Surrogate-model predictions

crystal, symmetry, system, functional, result
polar orthorhombic HfO2, Pca21, (Ta_Hf + Mn_i) complex, estimated hybrid DFT (HSE06), binding energy of the complex for Ta_Hf^-5 + Mn_i^-2 → (Ta_Hf–Mn_i)^-7 (positive = bound) -0.08 eV
3C-SiC, F-43m, S on C's site next to interstitial Ni, ML-predicted hybrid DFT (HSE06), binding energy of the complex for S_C^+2 + Ni_i^0 → (S_C–Ni_i)^+2 (positive = bound) -0.03 eV
α-Al2O3, -, (Ag_Al + Si_Al) complex, surrogate hybrid DFT (HSE06), binding energy of the complex for Ag_Al^+1 + Si_Al^+1 → (Ag_Al–Si_Al)^+2 (positive = bound) -0.02 eV